## CdSe5 [Cmcm], neutral Se vacancy, Se-rich
ML-r²SCAN+rVV10 results
formation energy: 0.39 eV

## Ti3Rh5 [Cmmm], neutral rhodium-site vacancy (V_{Rh}), Rh-rich regime
ML-r2SCAN meta-GGA results
formation energy: 2.25 eV

## Pt5Ga3 [Pmma], neutral Pt vacancy, Pt-rich
ML-r2SCAN meta-GGA results
formation energy: 0.55 eV

## Li3TaPd3Se4 [P-43m], neutral selenium-site vacancy (V_{Se}), Se-rich regime
ML-r2SCAN meta-GGA results
formation energy: 3.16 eV

## LaFe2AsN [Cmcm], neutral nitrogen-site vacancy (V_{N}), N-rich regime
ML-r2SCAN meta-GGA results
formation energy: 2.69 eV

## Si5O9Te [P2_1], neutral oxygen-site vacancy (V_{O}), O-rich regime
ML-r2SCAN meta-GGA results
formation energy: 5.21 eV

## MgS2O6Cl2 [P-3], neutral oxygen-site vacancy (V_{O}), O-rich regime
ML-r2SCAN meta-GGA results
formation energy: 2.43 eV

## KAu3V4 [P4/mmm], neutral gold-site vacancy (v_{Au}), Au-rich regime
ML-r2SCAN meta-GGA results
formation energy: 1.68 eV

## Ge2TeS6 [Cc], neutral sulfur-site vacancy (V_{S}), S-rich regime
ML-r²SCAN+rVV10 results
formation energy: 0.69 eV

## Ga14Se19 [C2], neutral selenium-site vacancy (V_{Se}), Se-rich regime
ML-r²SCAN+rVV10 results
formation energy: 1.90 eV

## ordered Cu2Te2.5Se0.5 [Pmmn], neutral copper-site vacancy (V_{Cu}), Cu-rich regime
ML-r2SCAN meta-GGA results
formation energy: 0.42 eV

## PtInGe [R-3m], neutral platinum-site vacancy (V_{Pt}), Pt-rich regime
ML-r2SCAN meta-GGA results
formation energy: 1.83 eV

## CaMnO(BO3) [Pnma], neutral oxygen-site vacancy (V_{O}), O-rich regime
ML-r²SCAN+U results
formation energy: 4.04 eV

## Rb2Mg7Mo12O32 [P3m1], neutral oxygen-site vacancy (V_{O}), O-rich regime
ML-r2SCAN meta-GGA results
formation energy: 4.62 eV

## Sr11Sb4Te5 [Cc], neutral tellurium-site vacancy (V_{Te}), Te-rich regime
ML-r²SCAN+rVV10 results
formation energy: 4.59 eV

## Ca2MnTeO6 [C2/m], neutral oxygen-site vacancy (V_{O}), O-rich regime
ML-r²SCAN+U results
formation energy: 3.56 eV

## In2SiTe [P2_1/c], neutral tellurium-site vacancy (V_{Te}), Te-rich regime
ML-r2SCAN meta-GGA results
formation energy: 2.25 eV

## CsKGeSe2S [C2/m], neutral potassium-site vacancy (V_{K}), K-rich regime
ML-r²SCAN+rVV10 results
formation energy: 4.10 eV

## Zr3Si8Ge4O30 [I-4], neutral oxygen-site vacancy (V_{O}), O-rich regime
ML-r2SCAN meta-GGA results
formation energy: 4.09 eV

## Y2(CN2)3 [R-3c], neutral yttrium-site vacancy (V_{Y}), Y-rich regime
ML-r2SCAN meta-GGA results
formation energy: 12.21 eV

## Mg2AlPd6Ru6 [Pm-3m], neutral ruthenium-site vacancy (V_{Ru}), Ru-rich regime
ML-r2SCAN meta-GGA results
formation energy: 0.79 eV

## AgZn2GaS4 [Pmn21], neutral S vacancy, S-rich
ML-r2SCAN meta-GGA results
formation energy: 2.91 eV

## Ti10BSb6 [P-31m], neutral boron-site vacancy (V_{B}), B-rich regime
ML-r2SCAN meta-GGA results
formation energy: 1.49 eV

## Dy3BN4 [Cmmm], neutral nitrogen-site vacancy (V_{N}), N-rich regime
ML-r2SCAN meta-GGA results
formation energy: 2.40 eV

## MgZn3Se4 [P-43m], neutral Zn vacancy, Zn-rich
ML-r2SCAN meta-GGA results
formation energy: 4.05 eV

## Hf8Zr4InSn6N3 [C2/m], neutral tin-site vacancy (V_{Sn}), Sn-rich regime
ML-r2SCAN meta-GGA results
formation energy: 2.04 eV

## YRuZn3 [Pm-3m], neutral zinc-site vacancy (V_{Zn}), Zn-rich regime
ML-r2SCAN meta-GGA results
formation energy: 1.53 eV

## IrBi3 [Im-3], neutral iridium-site vacancy (V_{Ir}), Ir-rich regime
ML-r2SCAN meta-GGA results
formation energy: 1.56 eV

## Y6Hf2Zn [Immm], neutral Hf vacancy, Hf-rich
ML-r2SCAN meta-GGA results
formation energy: 1.63 eV

## KAg(NO3)2 [P21/c], neutral O vacancy, O-rich
ML-r2SCAN meta-GGA results
formation energy: 1.05 eV

## Lu3GaO6 [R-3], neutral lutetium-site vacancy (V_{Lu}), Lu-rich regime
ML-r2SCAN meta-GGA results
formation energy: 13.79 eV

## Hf2NbIn3 [P4/mmm], neutral indium-site vacancy (V_{In}), In-rich regime
ML-r2SCAN meta-GGA results
formation energy: 2.09 eV